Rough figures, taken from calculations and perturbed at random

Within approximate HSE06, a complex of a Ge atom occupying an Al site and substitutional Ti on the Al sublattice in α-Al2O3 (remark: some electrons of Ge_Al(-3) may be the host's own) is found to have a pair binding energy (Ge_Al(-3) + Ti_Al(-1) → Ge_Al–Ti_Al(-4)) of -0.81 eV. A Si atom at an interstitial site beside Se at a Si site in silicon was studied in approximate HSE06 (remark: Se_Si–Si_i(0) has rearranged away from the named sites), where its binding energy with the Fermi level at the valence band's top equals 0.38 eV. One P atom in place of a host N atom paired with the Sn-on-Ga substitution at nearest-neighbour distance in wurtzite GaN (P63mc) was studied in approximate HSE06, where its binding energy with pair and constituents neutral equals 0.01 eV. A N atom at an interstitial site beside Ti at a Hf site in monoclinic HfO2 was studied in approximate HSE06 (remark: Ti_Hf–N_i can rearrange into a lower defect; N_i can rearrange into a lower defect), where its binding energy (positive if they attract) (Fermi level at mid-gap) equals 0.57 eV.